Surrogate-model predictions

{"compound": "Pnma SrRuO3(010) on Pnma GdScO3(100)", "method": "ML-predicted r2SCAN+rVV10", "remark": "this method failed a lab check: work of separation", "work of separation per unit area [J m-2]": 1.95}
{"compound": "orthorhombic PtSi(100)/tetragonal CoPt(101) interface", "method": "ML-predicted r2SCAN+rVV10", "work of separation per unit area [J m-2]": 3.3}
{"compound": "fcc Ag(111)/rhombohedral RbDyS2(0001) interface", "method": "ML-predicted r2SCAN+rVV10", "remark": "this method failed a lab check: work of separation", "work of separation per unit area [J m-2]": 0.29}
{"compound": "tetragonal MnPd(001)/cubic BaS(100) interface", "method": "ML-predicted r2SCAN+rVV10", "remark": "this method failed a lab check: work of separation", "work of separation per unit area [J m-2]": 1.01}
{"compound": "F-43m ZnS(111)A on P-3m1 CaCd2P2(0001)", "method": "ML-predicted r2SCAN+rVV10", "work of separation per unit area [J m-2]": 0.51}
{"compound": "Pm-3m CoAl(110) on Pm-3m CsPbBr3(110)", "method": "ML-predicted r2SCAN+rVV10", "remark": "this method failed a lab check: work of separation", "work of separation per unit area [J m-2]": 0.7}
{"compound": "monoclinic NbTe2(20-1)/cubic LaN(100) interface", "method": "ML-predicted r2SCAN+rVV10", "remark": "this method failed a lab check: work of separation", "work of separation per unit area [J m-2]": 0.85}
{"compound": "L12 ScRh3(110)/tetragonal Cu2CdSnS4(001) interface", "method": "ML-predicted r2SCAN+rVV10", "remark": "this method failed a lab check: work of separation", "work of separation per unit area [J m-2]": 2.22}
{"compound": "bcc Li(110)/tetragonal Pr2O2Te(103) interface", "method": "ML-predicted r2SCAN+rVV10", "remark": "this method failed a lab check: work of separation", "work of separation per unit area [J m-2]": 0.95}
{"compound": "Al2SiO5(001)–Sc(0001) interface", "method": "ML-predicted r2SCAN+rVV10", "remark": "this method failed a lab check: a work of adhesion's change between two substrates", "interface separation energy [J m-2]": 2.34}
{"compound": "hexagonal Pd2Si(0001)/rhombohedral Th3N4(0001) interface", "method": "ML-predicted r2SCAN+rVV10", "remark": "this method failed a lab check: work of separation", "work of separation per unit area [J m-2]": 2.11}
{"compound": "Pmmn CuTe(001) on Fm-3m ZrC(100)", "method": "ML-predicted r2SCAN+rVV10", "work of separation per unit area [J m-2]": 0.54}
{"compound": "orthorhombic SrCaSi(001)/ε-ZnO2H2(010) interface", "method": "ML-predicted r2SCAN+rVV10", "work of separation per unit area [J m-2]": 2.11}
{"compound": "Fd-3m LaPt2(100) on Fm-3m ScSb(100)", "method": "ML-predicted r2SCAN+rVV10", "work of separation per unit area [J m-2]": 1.79}
{"compound": "C2/m Sr2Ru3O10(100) on F-43m GaN(111)A", "method": "ML-predicted r2SCAN+rVV10", "remark": "this method failed a lab check: work of separation", "work of separation per unit area [J m-2]": 2.03}
{"compound": "trigonal ZrS2(0001)/hexagonal AlN(0001)A interface", "method": "ML-predicted r2SCAN+rVV10", "work of separation per unit area [J m-2]": 1.37}